The following values are all machine-learning estimates of the named functional's results, rather than calculations or measurements. Some random noise has been added.

For reference, the estimated HSE06 hybrid DFT binding energy (neutral pair from neutral constituents, positive means attraction) for the B-Hf pair (B$_{Ce}$–Hf$_{i}$) in ceria (ceric oxide) (Fm$\bar{3}$m, No. 225) is about 5.4 eV.
If you need the pairwise binding energy for an extra B atom on the monolayer immediately neighbouring a single Ti adatom in ML molybdenum disulfide (remark: all defects neutral), estimated HSE06 hybrid DFT gives 3.76 eV.
For Mn_Al–N_O in corundum (Al2O3), the estimated HSE06 hybrid DFT pairing energy (neutral defects, > 0 is attractive) is about 1.41 eV.
The estimated HSE06 hybrid DFT data give the complex binding energy for neutral pair from neutral constituents (positive if bound) for a complex of an interstitial B atom and a La dopant on a Cu site (B_i–La_Cu) in cuprite Cu2O as about 1.5 eV.
Note on the Sr_W-Cr_i associate in 2H-tungsten(IV) selenide: binding energy of the complex for neutral defects (positive if bound) with estimated HSE06 hybrid DFT is 1.4 eV.
Estimated HSE06 hybrid DFT predicts the binding energy (positive if they attract) (between neutral defects) for Ca substituting for Ce next to Mo in an interstitial position in ceria (CeO$_{2}$) (Fm$\bar{3}$m, cubic) to be 3.56 eV.
